Formula  Symmetry  System  Theory  Surface energy [J m-2]
Ba4In8SiGe3As16  Cmce, No. 64  (131) face  ML-r2SCAN+rVV10  0.71
HoTl3  Pm-3m, No. 221  (111) face  ML-r2SCAN  0.56
Mg4NiZn3O8  R-3m, No. 166  (01-12) face  ML-r2SCAN+U  1.10
TiTaGeC  P63mc, No. 186  (10-10) face  ML-r2SCAN  1.84